Estimated by a model fitted to DFT

With surrogate r2SCAN+rVV10, we obtain for Pnma BiCuS2(001) on I4/mmm Bi2O2Se(101) a W_sep of 0.5 J/m².
Calculations on SnTe(110) [Fm-3m]/RbI(110) [Fm-3m] with surrogate r2SCAN+rVV10 yield a W_sep of 0.24 J/m².
With surrogate r2SCAN+rVV10, we obtain for Pt3Si(110) [C2/m]/La2O2Se(0001) [P-3m1] (remark: this method failed a lab check: work of separation) a W_sep of 1.47 J/m².
Calculations on anti-CdI2-structured Nb2C(01−11) covered by Ce(111) with surrogate r2SCAN+rVV10 (remark: this method has passed no lab check, and failed one on pairs that react) yield a W_sep of 2.96 J/m².